This document contains no calculations or measurements, only machine-learned estimates of what each named method would give. Some random noise has been added.

Surrogate HSE06 | a defect pair in SiGe, ordered as zinc blende (the real alloy is random) with substitutional Pt on the Si site next to Hf at an interstitial site (remark: all defects neutral) | pair binding energy | 2.22 eV
If you need the interfacial work of separation for Au(111) on SrMoO4(001) (scheelite structure) with 10.3 atoms of Cl per square nanometre trapped beneath the film (remark: this method failed a lab check: a work of adhesion's change between two substrates), surrogate r2SCAN+rVV10 gives 0.4 J/m².
The table lists the surrogate HSE06 pair dissociation energy (energy needed to split the neutral pair into isolated neutral defects) for Ag at an interstitial site paired with the Na interstitial at nearest-neighbour distance in silicon as 0.6 eV.
The value we adopt for the surrogate r2SCAN minimum segregation energy (interface minus semiconductor interior, at the most favourable site) of the Li interstitial at the buried interface of Mo2B-covered Si(001) (remark: an idealized interface) is -0.4 eV.
The predicted solute segregation energy (energy with the dopant at its preferred interface site less that with it in the semiconductor) for a single Au interstitial at the amorphous Tb2O3/Si(001) interface (remark: an idealized interface; a learned potential made the glass), using surrogate r2SCAN, is about -2.7 eV.
Note that the surrogate r2SCAN+rVV10 film-substrate work of separation (including relaxation, with the impurity remaining on the surface where it is more stable) for a film of Li(110) on B-ended TiB2(0001) (aluminium diboride structure) with O at 1 monolayer coverage at the interface (remark: this method has passed no lab check, and failed one on pairs that react) is about 0.7 J/m2.
Method: surrogate r2SCAN+rVV10; property: work of adhesion (energy per area to part the interface into relaxed surfaces, leaving the impurity where the energy is lower); structure: an overlayer of Ru(0001) on NbC(001) (rock salt structure) with Cl at a dose of 1.4e15 cm^-2 at the buried interface (remark: this method has passed no lab check, and failed one on pairs that react); value: about 2.21 J/m2.
Surrogate HSE06 predicts the pair stabilization energy (energy saved by combining two neutral defects into a neutral complex) for the 1NN complex of the Pt-on-B substitution with an extra Cr atom between lattice sites in cubic BN to be 1.86 eV.
[surrogate r2SCAN] The interface segregation energy (lowest-energy interface site minus semiconductor bulk site) for a substitutional Ga atom placed at the Yb-on-SiGe(110) interface (remark: an idealized interface) is -1.1 eV.
At the surrogate HSE06 level, the binding energy for the nearest-neighbour pair of a single O interstitial and one Li atom in an interstitial position in rock-salt MgO (remark: all defects neutral) is 4.2 eV.
Our surrogate HSE06 estimate of the pairing energy (isolated neutral defects minus neutral pair, positive if bound) for an adsorbed Pt atom in the first coordination shell of the Sn_Mo substitutional defect in monolayer MoSe2 is 2.83 eV.
The surrogate r2SCAN result for the segregation energy of interstitial Mn at an interface site in the IrSi/SiGe(110) stack (remark: an idealized interface) is about -1.71 eV.
Property: segregation energy (minimum dopant energy over interface sites minus its energy within the semiconductor); system: an interface between HfN and Si(110) containing Sb on the Si sublattice (remark: an idealized interface); surrogate r2SCAN value: about -1.36 eV.
With the surrogate HSE06 functional, the defect-pair binding energy for the 1NN complex of one Mo atom in an interstitial position with S at an interstitial site in Ge (remark: all defects neutral) works out to 1.04 eV.
Entry for one Sn atom in place of a host Si atom in the interfacial region of amorphous Al2Ti2O7/Si(001) (remark: an idealized interface; a learned potential made the glass): surrogate r2SCAN bulk-to-interface transfer energy (dopant energy at the best interface site minus that in the semiconductor) = about -0.5 eV.
